Machine-learning estimates for known or invented materials (not simulated directly)

With ML-r2SCAN, we obtain for Hf$_{2}$Si$_{9}$B$_{36}$C [Cm] a mean electron effective mass of 0.61 electron masses.

Calculations on C4H4N4Br2 [P21/c] with ML-r²SCAN+rVV10 yield a mean electron effective mass of 4.4 electron masses.

Calculations on Ag$_{2}$Si$_{2}$O$_{5}$ [Pbcn] with ML-r2SCAN yield a mean electron effective mass of 0.54 electron masses.

With ML-r2SCAN, we obtain for TaHfYO$_{6}$ [P4$_{2}$nm] a mean electron effective mass of 2.06 electron masses.

Calculations on ZnCu$_{2}$SiSeS$_{3}$ [Cm] with ML-r2SCAN yield a mean electron effective mass of 0.236 electron masses.

Calculations on Hg3AsI2Cl [Pm] with ML-r²SCAN+rVV10, without spin-orbit coupling yield a mean electron effective mass of 0.171 electron masses.

Calculations on Mn2SiS4 [Pnma] with ML-r2SCAN yield a mean electron effective mass of 1.18 electron masses.

Calculations on InAg$_{2}$NaF$_{6}$ [P2$_{1}$/c] with ML-r2SCAN yield a mean electron effective mass of 0.50 electron masses.